Machine-learning estimates, not calculations

According to estimated DFT-HSE06, Ti on Ge's site next to interstitial F in alpha-quartz GeO2 in P3121 has a binding energy of the complex (positive if bound) for Ti_Ge^× + F_i^• ⇌ (Ti_Ge-F_i)^• of 0.55 eV.
At the ML-estimated DFT-HSE06 level, the N_i–Fe_Al pair in AlN shows a binding energy of the complex (positive if bound) for Fe_Al^× + N_i^•• ⇌ (Fe_Al-N_i)^•• of 0.62 eV.
At the ML-estimated DFT-HSE06 level, the Li_i–C_O pair in α-quartz SiO2 shows a binding energy of the complex (positive if bound) for neutral defects of 4.11 eV.
According to ML-DFT-HSE06, the V_O–Al_Zr pair in ordered Hf0.5Zr0.5O2 in Pc (ordered alloy) has a binding energy of the complex (positive if bound) for Al_Zr′ + V_O^× ⇌ (Al_Zr-V_O)′ of 0.18 eV.
According to surrogate DFT-HSE06, the H_i–Co_i pair in 4H-SiC has a binding energy of the complex (positive if bound) for Co_i^• + H_i^• ⇌ (Co_i-H_i)^•• of 0.15 eV.
According to ML-DFT-HSE06, the W_Ga–Ti_Ga pair in GaAs has a binding energy of the complex (positive if bound) for Ti_Ga^× + W_Ga′ ⇌ (Ti_Ga-W_Ga)′ of 0.24 eV.
According to ML-predicted DFT-HSE06, Sc on Mg's site next to Sn on Mg's site in MgO in Fm-3m has a binding energy of the complex (positive if bound) for Sc_Mg^• + Sn_Mg^× ⇌ (Sc_Mg-Sn_Mg)^• of 0.19 eV.
According to ML-DFT-HSE06, the Sr_In–Mg_In pair in bixbyite In2O3 has a binding energy of the complex (positive if bound) for neutral defects of 1.01 eV.
According to ML-predicted DFT-HSE06, the Zn_Al–P_Al pair in alpha-Al2O3 in R-3c has a binding energy of the complex (positive if bound) for P_Al′′′′ + Zn_Al′ ⇌ (P_Al-Zn_Al)′′′′′ of -1 eV.
According to ML-DFT-HSE06, the V_S–Y_Mo pair in 2H-MoS2 in P6_3/mmc has a binding energy of the complex (positive if bound) for E_F at midgap of 0.67 eV.
According to ML-DFT-HSE06, the H_i–Si_O pair in o-HfO2 in Pca2_1 has a binding energy of the complex (positive if bound) for Si_O′′ + H_i′ ⇌ (Si_O-H_i)′′′ of 0.36 eV.
According to surrogate DFT-HSE06, the Zn_Ga–Cd_Ga pair in GaN has a binding energy of the complex (positive if bound) for Cd_Ga^× + Zn_Ga′ ⇌ (Cd_Ga-Zn_Ga)′ of 0.26 eV.
According to ML-predicted DFT-HSE06, the Zn_In–Ta_In pair in InP has a binding energy of the complex (positive if bound) for Ta_In^• + Zn_In′ ⇌ (Ta_In-Zn_In)^× of 0.32 eV.
According to ML-DFT-HSE06, Al on Si's site next to interstitial Na in diamond cubic Si in Fd-3m has a binding energy of the complex (positive if bound) for E_F at the VBM of 0.57 eV.
According to ML-DFT-HSE06, Re on Zr's site next to Se on O's site in ZrSiO4 in I41/amd has a binding energy of the complex (positive if bound) for Re_Zr^× + Se_O^× ⇌ (Re_Zr-Se_O)^× of 0.62 eV.
At the ML-DFT-HSE06 level, the Ta_Sn–As_Sn pair in cassiterite (SnO2) shows a binding energy of the complex (positive if bound) for As_Sn^• + Ta_Sn^• ⇌ (As_Sn-Ta_Sn)^•• of -0.2 eV.